zinc germanium arsenide [#122], Ge_Zn + Zn_Ge antisite pair, charge: 0; ML-r²SCAN; energy to exchange two nearby atoms: 0.9 eV